Machine-learning estimates for real and hypothetical materials (not calculations):

Hf2ON2 (P21/c), N migration by the interstitial mechanism, charge: 2, path: the easiest by ML-HSE06 on a learned potential's paths -> diffusion energy barrier 1.04 eV
junction between AlAsP (12.5% P) and AlP, (110) orientation, at the in-plane lattice constant of GaAs by ML-HSE06 + SOC (remark: this method failed a lab check) -> valence band discontinuity ΔE<sub>v</sub> (positive if higher in AlAs<sub>0.875</sub>P<sub>0.125</sub>) 0.32 eV
ZnMg<sub>4</sub>Se<sub>5</sub> (Cmc2<sub>1</sub>) by ML-DD-RSH-CAM with spin-orbit coupling -> estimated E<sub>gap</sub> 4.17 eV
InZn<sub>2</sub>Ag<sub>3</sub> (P-3m1) by ML-r2SCAN -> E<sub>form</sub> 0.00 eV atom⁻¹
LaZn<sub>4</sub> on an AlGaSb<sub>2</sub>(110) substrate by ML-r2SCAN -> specific interface energy γ<sub>i</sub> 0.12 J/m^2
Ca8Ir2Au (Cm), neutral Ca vacancy, Ca-rich by ML-r2SCAN -> defect formation energy 1.21 eV
amorphous SiO<sub>2</sub>/HfO<sub>2</sub> stack with an oxide layer whose cations are 75% actinium and 25% samarium by ML-r2SCAN (remark: a learned potential made the glass; this method failed a lab check; the HfO2 is largely crystalline) -> threshold voltage shift -0.575 V
Y6Rh5Cu (Cmmm), (001) surface by ML-r2SCAN -> work function 3.25 eV
Ag2TiGeSe4 (Pmn21) by ML-r²SCAN+rVV10 -> E<sub>form</sub> -0.49 eV atom⁻¹
CaMg<sub>2</sub>As<sub>2</sub>(0001) [P-3m1]/ScAlN<sub>2</sub>(010) [Pmc2<sub>1</sub>] [wurtzite (10-10)] by ML-r²SCAN+rVV10 with HSE06 band edges -> valence band discontinuity ΔE<sub>v</sub> (positive if higher in CaMg<sub>2</sub>As<sub>2</sub>) 1.49 eV
Rh<sub>13</sub>B<sub>2</sub> (P-1) by ML-r2SCAN -> G-modulus 96 GPa
junction between β-Al<sub>0.25</sub>In<sub>0.5</sub>Ga<sub>1.25</sub>O<sub>3</sub> and β-(Al<sub>0.375</sub>Ga<sub>0.625</sub>)<sub>2</sub>O<sub>3</sub>, (010) orientation, at the in-plane lattice constant of β-Al<sub>0.5</sub>In<sub>0.5</sub>GaO<sub>3</sub> by an ML model of a dielectric-dependent hybrid + SOC (remark: this method failed a lab check) -> valence band discontinuity ΔE<sub>v</sub> (positive if higher in β-Al<sub>0.25</sub>In<sub>0.5</sub>Ga<sub>1.25</sub>O<sub>3</sub>) 0.06 eV